Approximate values: calculated results with some random noise added.

As for wide model 1 of the a-Ti$_{0.50}$(Si,Ge)0.50/Si$_{0.5}$Ge$_{0.5}$ interface with S_Ge in plane 3 (site 7, first shell of 2 Ge and 2 Si), the electron injection barrier shift with approximate r2SCAN (VASP, relaxed, force limit: 0.01) comes out at about -0.44 eV.
At the approximate HSE06 + spin-orbit coupling level, the VBO (MgS relative to GaAs$_{0.6875}$P$_{0.3125}$) for MgS/GaAs0.6875P0.3125 on GaAs0.6875P0.3125(110) is about -2.8 eV.
Method: approximate r2SCAN; property: E$_{b}$ (> 0 is attractive) for (V$_\text{O}$-V$_\text{O}$) (q = +4) from V$_\text{O}$ (q = +2) + V$_\text{O}$ (q = +2); structure: an oxygen divacancy in c-indium oxide; value: about -0.76 eV.
Entry for the amorphous Al$_{2}$O$_{3}$–crystalline Ni interface, with 2 interfacial O atoms per nm² (remark: a learned potential made the glass): approximate r2SCAN work per unit area to separate the interface without relaxation = 2.1 J m-2.
We consider the amorphous ZrO$_{2}$–Ru$_{3}$Ta interface (remark: a learned potential made the glass), for which the approximate r2SCAN work per unit area to separate the interface without relaxation is about 2.6 J m-2.
Estimated metastable trap depth E$_{c}$ − E$_{t}$ (2+/+) for F on O's site next to N on O's site in α-quartz GeO2 (P3121) (remark: F_O–N_O(+1) has rearranged away from the named sites) (approximate HSE06): 4.45 eV.
For the Ir host with Pb solute at T = 750 K, approximate r2SCAN gives the free energy of solute segregation to grain boundaries as about -1.3 eV.
Question: For In0.375Al0.625N/In0.1875Ga0.8125N on GaN(0001), what is the CBO (In$_{0.1875}$Ga$_{0.8125}$N relative to In$_{0.375}$Al$_{0.625}$N) in approximate HSE06 + spin-orbit coupling? Answer: about -0.23 eV.
The short answer is that the approximate r2SCAN energy of the highest-lying transition state in which the impurity atom moves for vacancy-mediated Sc diffusion on the Ge sublattice in tetragonal germanium dioxide (GeO$_{2}$) (P4$_{2}$/mnm, #136, rutile, net charge -5) (remark: The guest and the vacancy have formal charges of one sign, so they may repel, and be kept together only by the definition) is about 2.9 eV.
Within the approximate r2SCAN approximation, the ΔE$_{seg}$ (In$_{0.5}$Ga$_{0.5}$P bulk → interface) for B in place of Al, Ga or In at the interface of In0.5Al0.5P on In0.5Ga0.5P(001) (0.78×10¹⁴ per cm²) takes the value about -0.04 eV.
For the E$_{b}$ (> 0 is attractive) for neutral defects for Pt on Si's site next to Zn on Si's site in diamond cubic Si (Fd-3m), the approximate HSE06 value is 1.90 eV.
Within approximate HSE06, the E$_{b}$ (> 0 is attractive) for neutral defects for As on N's site next to Si on Ga's site in wurtzite GaN (P63mc) comes to about 0.32 eV.
According to approximate HSE06, the acceptor ionization energy (0/-) for C on O's site in hexagonal La2O3 (P-3m1) equals about 3.0 eV.
The approximate HSE06 value of the trap depth E$_{c}$ − E$_{t}$ (3-/4-) for Si on Ge's site next to a vacancy of Ge in rutile GeO2 (P42/mnm) (remark: Si_Ge–v_Ge(-4) may not be converged; Si_Ge–v_Ge can rearrange into a lower defect) is 1.34 eV.
The short answer is that the approximate r2SCAN 3D migration energy E$_{m}$ (upper bound) for Ti$_\text{i}$ diffusion in hexagonal silicon carbide (SiC) (P6$_{3}$mc, #186, 4H, doubly positive, unpaired electrons: 2) is 3.9 eV.
Note that the approximate r2SCAN work per unit area to separate the interface without relaxation for the amorphous HfSiO$_{4}$–crystalline NbZrN$_{2}$ interface, with 2 interfacial O atoms per nm² (remark: a learned potential made the glass) is about 2.05 J m-2.
